Estimated by a model fitted to DFT

Pm-3m ScRh3(100) on F-43m TmNiSb(100) | surrogate r²SCAN+rVV10 (remark: this method failed a lab check: work of separation) | separation work: 3.52 J/m²